| crystal | symmetry | case | functional | remark | result |
|---|---|---|---|---|---|
| Os(0001) on YAlO3(001) (orthorhombic perovskite structure) | - | - | ML-r2SCAN+rVV10 | this method failed a lab check | work of separation 1.71 J/m² |
| K3YSi2O7 | P63/mcm | O migration by the vacancy mechanism, charge: -2, path: the easiest | ML-HSE06 on a learned potential's paths | - | migration barrier 0.70 eV |
| amorphous S52Ta27Mg21 oxide | - | - | ML-DFT (r2SCAN) | a learned potential made the glass | estimated gap with tail states 3.61 eV |
| Y2GeF8 | No. 12 | - | ML-hybrid DFT (HSE06) | - | electronic permittivity 2.62 |
| AlSb/In0.75Ga0.25As0.0625P0.9375 on In0.875Al0.125As(001) | - | - | ML-HSE06 + SOC | this method failed a lab check | electron barrier from the first layer into the second -0.85 eV |
| palladium antimonide contact on gallium nitride (0001) | - | - | ML-DFT (r2SCAN) | - | interface energy 1.52 J/m² |
| Zr0.48Si0.45Zn0.07O1.93 glass | - | - | ML-r2SCAN with HSE06's shift | a learned potential made the glass; this method failed a lab check | estimated Tauc gap 5.52 eV |
| In2Ge2O7 | No. 227 | - | ML-hybrid DFT (HSE06) | - | electronic permittivity 4.08 |
| InCuIrMg | No. 216 | - | ML-DFT (r2SCAN) | - | formation energy -0.23 eV/atom |
| Zn2Rh3 | No. 123 | - | ML-DFT (r2SCAN) | - | phonon-limited resistivity at 300 K 17.7 μΩ cm |
| amorphous SiO2/HfO2 interface modified by an oxide layer of 50 at.% La and 50 at.% Ti on a cation basis | - | - | ML-DFT (r2SCAN) | a learned potential made the glass; this method failed a lab check; the HfO2 is largely crystalline | threshold shift -0.355 V |
| Cu2Mn3CrP6O24 | No. 1 | - | ML-r2SCAN+U | - | hole mass 7.0 m_e |
| amorphous Si48Al40La12 oxide | - | - | ML-r2SCAN+rVV10 | a learned potential made the glass | Young's modulus 85 GPa |
| Th7Sb3As3Cl10 | No. 174 | - | ML-DFT (r2SCAN) | - | estimated band gap 0.20 eV |
| a-HfSiO4–crystalline titanium nitride interface | - | - | ML-DFT (r2SCAN) | a learned potential made the glass | unrelaxed work of separation 1.07 J/m² |
| PtIrLa6 | No. 12 | - | ML-r2SCAN+rVV10 | - | plasma frequency 2.59 eV |